ML estimates for possibly hypothetical materials

Ca3Mo2O9 (C2/c), (10-2) surface, from the bulk band edges
functional: ML-HSE06
ionization energy: 7.83 eV

CoF₃ (111) (Pm-3m), from the bulk band edges
functional: ML-HSE06
ionization energy: 11.64 eV

La₃InS₆ (21-34) (R-3), from the bulk band edges
functional: ML-r2SCAN
ionization energy: 5.60 eV

Zr₂N₂Te (001) (I4/mmm), from the bulk band edges
functional: ML-r2SCAN
ionization energy: 5.76 eV